K₁₀MgSc₈GeS₂₀ (P2/m) | ML-r2SCAN | V/N 23.2 Å³ per atom